Neural-network predictions for materials that may not exist

ML-r²SCAN run on Ge2AuAl4 (Pm) finished: atomic volume = 19 A^3/atom
ML-r²SCAN run on Y₅Rh₂Sb (P4₂/mnm, tetragonal) finished: CIELAB lightness L* = 74
ML-r²SCAN run on HfZrGe (Cmcm, orthorhombic) finished: optical dielectric constant (real part, 633 nm) = 3
ML-r2SCAN with spin–orbit coupling run on C₆H₁₂F₆O₈Se₄Sr (C2/c, monoclinic) finished: valence-band spin-splitting coefficient α = 0.000 eV Å
ML-r²SCAN run on Sc₃SbP₂ (P3̄m1, trigonal) finished: lowest bulk plasmon energy = 17 eV
ML-r2SCAN and r2SCAN+rVV10 run on MgCdSn2As4 (I-4) finished: refractive index (RI) = 3.5
ML-r2SCAN+rVV10 run on HfMnTe₂Se₂ (Cm, monoclinic) finished: Poisson's coefficient ν = 0.28
ML-r²SCAN run on V₅Ru₁₀AlPd₄ (P4/m, tetragonal) finished: CIELAB lightness L* = 86